ML estimates for real and hypothetical materials

Calculations on Ca3 O12 Sr1 Ti4 (space group P-1, no. 2) with ML-r²SCAN yield a low-frequency dielectric constant of 151. With ML-r²SCAN and HSE06, we obtain for Ca1 Ge8 O18 Sr1 (space group P2_1/m, no. 11) a low-frequency dielectric constant of 11. With ML-HSE, we obtain for K2 N6 Ni1 O12 Sr1 (space group Fm-3, no. 202) a low-frequency dielectric constant of 5.9. With ML-r²SCAN, we obtain for Mg3 O8 Ta2 (space group C2/c, no. 15) a low-frequency dielectric constant of 11. With ML-HSE06+D3, we obtain for TiSn (space group F-43m) a low-frequency dielectric constant of 23. Calculations on K2 Li1 O4 V1 (space group P2_1, no. 4) with ML-HSE yield a low-frequency dielectric constant of 8. With ML-r²SCAN+rVV10, we obtain for Sn2HgB3F15 (space group Cc) a low-frequency dielectric constant of 12. With ML-r²SCAN, we obtain for NaNbSe6 (space group Cc) a low-frequency dielectric constant of 12. Calculations on CaCr2S7 (space group P21) with ML-r²SCAN yield a low-frequency dielectric constant of 11. Calculations on Bi1 Na5 O4 (space group R-3c, no. 167) with ML-HSE yield a low-frequency dielectric constant of 9. Calculations on Lu2MnO4 (space group P21/c) with ML-HSE yield a low-frequency dielectric constant of 17. With ML-r²SCAN and r²SCAN+rVV10, we obtain for γ-zinc(II) chloride a low-frequency dielectric constant of 5.6.